Zr$_2$O$_3$F (space group Pnnm, No. 58)
functional: ML-r2SCAN+U
CBM effective mass: 1.6 m_0

IrMgSm$_2$O$_6$ (space group P2$_1$/c, No. 14)
functional: ML-r²SCAN
CBM effective mass: 8 m_0

PH$_3$PbCSeO$_5$ (space group R$\bar{3}$m, No. 166)
functional: ML-r2SCAN+rVV10
CBM effective mass: 1.2 m_0

Ag$_{12}$Al$_3$TbBr$_{18}$ (space group P3m1, No. 156)
functional: ML-r2SCAN+rVV10
CBM effective mass: 0.4 m_0

SrZn(OH)2Br2 (space group P-1)
functional: ML-r²SCAN
CBM effective mass: 0.4 m_0

CrCs$_3$Cl$_6$ (space group P2$_1$/c, No. 14)
functional: ML-r2SCAN+rVV10
CBM effective mass: 10 m_0

YTl$_3$Cl$_6$ (space group C2, No. 5)
functional: ML-r2SCAN+rVV10
CBM effective mass: 0.9 m_0

Ag$_3$Y$_7$Te$_{12}$ (space group Pmmm, No. 47)
functional: ML-r2SCAN+rVV10
CBM effective mass: 0.4 m_0

AlAgP$_2$Se$_6$ (space group R3, No. 146)
functional: ML-r2SCAN+rVV10
CBM effective mass: 0.24 m_0

ScAlTeO6 (space group P42nm)
functional: ML-r2SCAN, without spin-orbit coupling, over all directions
CBM effective mass: 0.6 m_0

CaSnC$_2$O$_6$ (space group Pbca, No. 61)
functional: ML-r²SCAN
CBM effective mass: 2.3 m_0

Al$_5$S$_2$Cl$_5$O$_3$ (space group Pca2$_1$, No. 29)
functional: ML-r2SCAN+rVV10
CBM effective mass: 0.5 m_0